At the ML-r2SCAN+rVV10 with HSE06 band edges level, cubic CdF2 (110) grown on zinc-blende AgI (110) shows a valence offset (film less substrate) of -3.6 eV.

According to ML-r2SCAN+rVV10 with HSE06 band edges, I4/m Ba2CaWO6(112) on P3221 SiO2(01-11) has a valence offset (film less substrate) of 1.4 eV.

At the ML-r2SCAN+rVV10 with HSE06 band edges level, I4/mmm Ca4P2O(001) on Pnma SnSe(100) shows a valence offset (film less substrate) of -0.2 eV.

At the ML-r2SCAN+rVV10 with HSE06 band edges level, orthorhombic ThS2 (011) grown on rhombohedral Sb2Te2Se (0001) shows a valence offset (film less substrate) of -1.1 eV.

According to ML-r2SCAN+rVV10 with HSE06 band edges, tetragonal SnO2 (110) grown on cubic LiBr (110), coincidence cell 2 has a valence offset (film less substrate) of -1.2 eV.

According to ML-r2SCAN+rVV10 with HSE06 band edges, cubic Hg3S2Cl2 (100) grown on monoclinic TaON (100) has a valence offset (film less substrate) of 0.0 eV.

According to ML-r2SCAN+rVV10 with HSE06 band edges, Fm-3m BaO(100) on P42/mnm TiO2(101) has a valence offset (film less substrate) of 2.1 eV.

At the ML-r2SCAN+rVV10 with HSE06 band edges level, cubic PbTiO3 (100) grown on orthorhombic TlF (100) shows a valence offset (film less substrate) of 0.4 eV.

According to ML-r2SCAN+rVV10 with HSE06 band edges, B2 TlCl (110) grown on cubic Si (100) has a valence offset (film less substrate) of -1.6 eV.

At the ML-r2SCAN+rVV10 with HSE06 band edges level, cubic KZnF3 (110) grown on rhombohedral RbLaSe2 (10-14) shows a valence offset (film less substrate) of -4.0 eV.

At the ML-r2SCAN+rVV10 with HSE06 band edges level, hexagonal BeO (10-10) grown on orthorhombic CaCl2 (010) shows a valence offset (film less substrate) of -0.5 eV.

At the ML-r2SCAN+rVV10 with HSE06 band edges level, α-CaF2 (110) grown on chalcopyrite CuAlTe2 (103) shows a valence offset (film less substrate) of -5.3 eV.

According to ML-r2SCAN+rVV10 with HSE06 band edges, half-Heusler DyNiSb (100) grown on kesterite-type Cu2ZnSnS4 (100), coincidence cell 2 (remark: 4f levels left out) has a valence offset (film less substrate) of 0.7 eV.

According to ML-r2SCAN+rVV10 with HSE06 band edges, R-3m Sb2Te3(0001) on Pm-3m BaSnO3(110) has a valence offset (film less substrate) of 2.5 eV.

At the ML-r2SCAN+rVV10 with HSE06 band edges level, wurtzite-kesterite Ag2ZnSiS4 (010) grown on hexagonal MoTe2 (0001) shows a valence offset (film less substrate) of -1.4 eV.

According to ML-r2SCAN+rVV10 with HSE06 band edges, Fm-3m SrCl2(110) on R-3m RbLuS2(0001) has a valence offset (film less substrate) of -3.8 eV.